Estimates, from a fitted model

Table. ML-estimated dielectric constant.
In1.84Fe0.16O3 | 13.7
YbMnPSeS4 | 11.6
RbTa0.42Sb0.58O3 | 14.6
BO2 (space group Im-3) | 2.75
PO2F | 4.01
Ti0.82Sn0.18PbO3 | 178
TmGa3B4O12 | 11.5
CaMg2Zn3C6N8 | 6.2
Na6Ti6Cu4O19 | 16.1
Eu2BaH4S2O12 | 9.3
BeAlRuO4(OH) | 9.3
NaTi2GaO6 | 24.1
Ho2(CrO4)3 | 9.1
LuTaO3.95S0.05 | 16.7
EuHo2S4 | 15.0
Ca2P2H10CF2O11 | 6.2
Ba2YbNbCe0.0144Tb0.0036O6.036 | 34.4
Ba2NdTaO6 | 38.9
Pt0.69Sn0.31F2 | 6.4
Cu2ReRuO6 | 11.4
NaPdF5 | 5.3
Ca10Si16(B2O17)3 | 7.9
BeAlGeHO5 | 7.1
Ge12H2S25 | 7.4
NaNdOs2O7 | 21.6
Sr3YNb3O12 (space group R-3) | 34.3
Cs4GaF7 | 7.2
InAl0.94Fe0.06CdO4 | 10.2
SrBiO2(BrO3) | 14.3
LaZr5NbP4O24 | 14.4
Sr3Fe6Si2O16 | 15.5
CaNdGaO4 | 17.0